Rough figures, taken from calculations and perturbed at random

approximate HSE06 run on β-Si3N4, Mg_Si substitutional defect and one Hf atom in place of a host Si atom side by side (remark: the host may rearrange around Hf_Si–Mg_Si(+1)) finished: binding energy (positive if they attract) (Hf_Si(0) + Mg_Si(0) + h⁺ → Hf_Si–Mg_Si(+1)) = 0.73 eV
approximate HSE06 run on 4H-SiC, single H interstitial as a nearest neighbour of a vacant C site finished: defect-pair binding energy for v_C(0) + H_i(+1) → v_C–H_i(+1) = 2.24 eV
approximate HSE06 run on zinc-blende GaSb, substitutional zinc on the gallium sublattice beside a silicon atom occupying an antimony site finished: binding energy with the Fermi level at the valence band's top = -0.42 eV
approximate HSE06 run on α-quartz SiO2, complex of substitutional gallium on the silicon sublattice and a Ga_Si substitution (remark: the host may rearrange around Ga_Si–Ga_Si(+1)) finished: binding energy for Ga_Si(0) + Ga_Si(+1) → Ga_Si–Ga_Si(+1) = 0.36 eV